Surrogate-model predictions

| Compound | Method | Remark | Result |
|---|---|---|---|
| Nb2B3(010) on aluminum antimonide (110) | ML-estimated r2SCAN+rVV10 | this method failed a lab check: work of separation | separation work 2.71 J/m^2 |
| lanthanum dihydride (110) on aluminum(110) | ML-estimated r2SCAN+rVV10 | - | separation work 1.44 J/m^2 |
| YGa2(0001) on lithium(111) | ML-estimated r2SCAN+rVV10 | - | separation work 1.93 J/m^2 |
| beryllium selenide (110) on copper indium telluride (110) | ML-estimated r2SCAN+rVV10 | - | separation work 0.21 J/m^2 |
| barium hexafluorotitanate (01-12) on strontium fluoride (110) | ML-estimated r2SCAN+rVV10 | - | separation work 0.58 J/m^2 |
| P4/mcc NbTe4(111) on Fd-3m HfMo2(111) | ML-estimated r2SCAN+rVV10 | - | separation work 3.19 J/m^2 |
| LaCu2(10-10) on titanium aluminide (101) | ML-estimated r2SCAN+rVV10 | - | separation work 2.85 J/m^2 |
| P63/mmc Nb2GaC(10-10) on Immm Nb3B4(001) | ML-estimated r2SCAN+rVV10 | - | separation work 4.16 J/m^2 |
| osmium(0001)–barium tungstate (101) interface | ML-estimated r2SCAN+rVV10 | this method failed a lab check: a work of adhesion's change between two substrates | ideal work of separation (W_sep) 0.64 J/m^2 |
| trinickel silicide (100) on molybdenum diselenide (0001) | ML-estimated r2SCAN+rVV10 | this method failed a lab check: work of separation | separation work 1.68 J/m^2 |
| praseodymium oxysulfide (01-11) on terbium oxytelluride (102) | ML-estimated r2SCAN+rVV10 | - | separation work 1.08 J/m^2 |
| trimolybdenum silicide (100) on scandium digermanide (010) | ML-estimated r2SCAN+rVV10 | - | separation work 3.58 J/m^2 |
| MnGa(001) on Pd3S(001) | ML-estimated r2SCAN+rVV10 | - | separation work 3.5 J/m^2 |
| tantalum monoboride (111) on BaAu2P4(111) | ML-estimated r2SCAN+rVV10 | this method failed a lab check: work of separation | separation work 2.12 J/m^2 |
| KHgF3(100) on cesium hydride (100) | ML-estimated r2SCAN+rVV10 | - | separation work 1.93 J/m^2 |
| BaNb4O6(001) on barium tritelluride (001) | ML-estimated r2SCAN+rVV10 | this method failed a lab check: work of separation | separation work 0.72 J/m^2 |